# Output of a DFT surrogate (not first-principles results)

compound  symmetry  system  method  remark  result
Sr2Li6ZrGeO12  P-1  -  ML-r2SCAN  -  CBM effective mass 1.66 mₑ
HfV6Sn6  P6/mmm  -  ML-r2SCAN  -  estimated electronic band gap 0.00 eV
NaRa4B3N6  Im-3m  -  ML-r2SCAN  -  shear modulus 27.6 GPa
GaAs0.125Sb0.875/In0.4375Ga0.5625As, strained to GaAs (001)  -  -  ML-HSE06 with spin–orbit coupling  this method failed a lab check  valence band offset of GaAs0.125Sb0.875 with respect to In0.4375Ga0.5625As 0.87 eV
Ca6BiO12  R3  -  ML-r2SCAN  -  incompressibility 95 GPa
CsBaF3  Pm-3m  -  ML-r2SCAN  -  incompressibility 38.7 GPa
Tl2NiZr2F12·6H2O  P21/c  (100) surface, from the bulk band edges  ML-r2SCAN+U  -  ionisation energy 7.07 eV
MgSb2O6  Pnma  -  ML-r2SCAN  without LO-TO splitting  highest Γ-point phonon frequency 820 cm-1
amorphous tantalum calcium aluminum zirconium oxide (Ca/(Ta+Ca+Al+Zr) = 0.22, Al/(Ta+Ca+Al+Zr) = 0.21, Zr/(Ta+Ca+Al+Zr) = 0.15)  -  -  ML-r2SCAN with HSE06's shift  a learned potential made the glass; this method failed a lab check  estimated Tauc gap energy E_T 5.00 eV
Ti3Pt/CdTe(110) interface  -  -  ML-r2SCAN  -  interface energy per unit area 0.56 J/m^2
Li3SeF  Pm-3m  -  ML-r2SCAN  -  E_f -2.08 eV per atom
Tl2GeO3  P212121  -  ML-r2SCAN  -  static dielectric constant ε_0 16.5
Ba4Al9Ge9Ir3Au3  Immm  -  ML-r2SCAN  -  E_f -0.59 eV per atom
VO2  P21/c  O migration by the vacancy mechanism, charge: -2, path: the easiest  ML-r2SCAN+U on a learned potential's paths  -  diffusion barrier 0.55 eV
Na2Cu(SeO4)2  P-1  -  ML-r2SCAN  -  static dielectric constant ε_0 6.11
Au4AlPd3  R3  -  ML-r2SCAN  -  plasma frequency ω_p 5.05 eV
BaSr3Hf3NiS11  R32  -  ML-DD-RSH-CAM with spin-orbit coupling  -  estimated electronic band gap 2.38 eV
Ba7La3Sc2F29  P-3m1  (11-20) surface  ML-r2SCAN  -  ionisation energy 8.04 eV
ordered BeTe0.5S0.5  I-42d  point defect Li(Be)  ML-HSE06  further charges may be stable  acceptor ionization energy (−/0) 0.51 eV
ordered Mg0.75Cd0.25S  Cmmm  at 300 K  ML-r2SCAN  -  isotopically pure lattice thermal conductivity 4.5 W/(m·K)
Al2GeS (101) surface  I-42d  from the bulk band edges  ML-r2SCAN  -  ionisation energy 5.19 eV
ordered Mg2.5Zn0.5Ga  I4/mcm  -  ML-r2SCAN  -  shear modulus 21.1 GPa
CsBa6CuMo3O15  Pccm  point defect N(O), in the growth that favours it most  ML-r2SCAN with HSE06 band edges  further charges may be stable  formation energy (E_F = E_g/2) 1.95 eV
Tm2Hf2O7  Fd-3m  neutral O vacancy, O-rich  ML-r2SCAN  -  E_form 5.88 eV
ZrRu2Rh2B4  P-4  (310) surface  ML-r2SCAN  -  workfunction 4.59 eV
AuNb on amorphous SiO2  -  -  ML-r2SCAN  a learned potential made the glass  unrelaxed interfacial separation energy per unit area 0.27 J/m^2
Rb4PdO4  C2/m  (20-1) surface  ML-r2SCAN  -  r²SCAN ΔE_ads(C) 3.47 eV
Ba6Sr2Ca2H5F15  I4/m  at 300 K  ML-r2SCAN  -  isotopically pure lattice thermal conductivity 2.08 W/(m·K)
Ni (nickel)  -  dilute limit of Al doping  ML-r2SCAN  -  dissolution energy from the elemental solute -1.50 eV
Mg2Zr (211) surface  I4/mmm  -  ML-r2SCAN  -  workfunction 3.60 eV
Zn0.4375Cd0.5625Se0.625Te0.375/MgSe0.4375Te0.5625 on GaSb(001)  -  -  ML-HSE06 with spin–orbit coupling  this method failed a lab check  conduction band offset of MgSe0.4375Te0.5625 with respect to Zn0.4375Cd0.5625Se0.625Te0.375 1.02 eV
V4ON (0001) surface  P-3m1  -  ML-r2SCAN  -  surface formation energy 1.93 J/m^2